ML estimates for known or invented materials (not simulated directly).

InAs/InGaP (81.25% In), coherently strained to (001)-oriented InP; ML-HSE06 + spin-orbit coupling (remark: this method failed a lab check); valence band offset Ev(InAs) − Ev(In0.8125Ga0.1875P) 0.5 eV
AlAsSb (56.25% Sb)/InGaAs (50% In), coherently strained to (001)-oriented InP; ML-HSE06 + spin-orbit coupling (remark: this method failed a lab check); valence band offset Ev(AlAs0.4375Sb0.5625) − Ev(In0.5Ga0.5As) 0.0 eV
Cd0.5Mg0.5S0.6875Te0.3125/In0.5Al0.5Sb on InP(110); ML-HSE06 + spin-orbit coupling (remark: this method failed a lab check); valence band offset Ev(Cd0.5Mg0.5S0.6875Te0.3125) − Ev(In0.5Al0.5Sb) -1.7 eV
InAlAs (50% In)/AlGaSb (25% Al), coherently strained to (001)-oriented GaSb; ML-HSE06 + spin-orbit coupling (remark: this method failed a lab check); valence band offset Ev(In0.5Al0.5As) − Ev(Al0.25Ga0.75Sb) -0.6 eV
Sn0.0625Au0.9375/MgS on GaAs(001); ML-HSE06 + spin-orbit coupling (remark: this method failed a lab check); valence band offset Ev(Sn0.0625Au0.9375) − Ev(MgS) 1.9 eV
In0.3125Ga0.6875P0.1875Sb0.8125/In0.125Al0.6875Ga0.1875Sb on InAs(001); ML-HSE06 + spin-orbit coupling (remark: this method failed a lab check); valence band offset Ev(In0.3125Ga0.6875P0.1875Sb0.8125) − Ev(In0.125Al0.6875Ga0.1875Sb) 0.2 eV
GaAs0.4375Sb0.5625/Al0.9375Ga0.0625As0.3125Sb0.6875 on InP(001); ML-HSE06 + spin-orbit coupling (remark: this method failed a lab check); valence band offset Ev(GaAs0.4375Sb0.5625) − Ev(Al0.9375Ga0.0625As0.3125Sb0.6875) 0.3 eV
AlAsSb (43.75% Sb)/In0.125Ga0.875As0.875P0.125, coherently strained to (001)-oriented GaSb; ML-HSE06 + spin-orbit coupling (remark: this method failed a lab check); valence band offset Ev(AlAs0.5625Sb0.4375) − Ev(In0.125Ga0.875As0.875P0.125) -0.3 eV
In0.75Ga0.25As0.8125Sb0.1875/In0.5Al0.5As0.5Sb0.5, coherently strained to (001)-oriented InAs; ML-HSE06 + spin-orbit coupling (remark: this method failed a lab check); valence band offset Ev(In0.75Ga0.25As0.8125Sb0.1875) − Ev(In0.5Al0.5As0.5Sb0.5) 0.1 eV
Si0.40625Ge0.59375/Si0.8125Ge0.1875 on Ge(001); ML-HSE06 + spin-orbit coupling (remark: this method failed a lab check); valence band offset Ev(Si0.40625Ge0.59375) − Ev(Si0.8125Ge0.1875) 0.2 eV
Si0.375Ge0.53125Sn0.09375/SiGe (81.25% Ge), coherently strained to (001)-oriented GaAs; ML-HSE06 + spin-orbit coupling (remark: this method failed a lab check); valence band offset Ev(Si0.375Ge0.53125Sn0.09375) − Ev(Si0.1875Ge0.8125) 0.0 eV
AlGaN (6.25% Al)/InGaN (12.5% In), coherently strained to (0001)-oriented GaN; ML-HSE06 + spin-orbit coupling (remark: this method failed a lab check); valence band offset Ev(Al0.0625Ga0.9375N) − Ev(In0.125Ga0.875N) -0.2 eV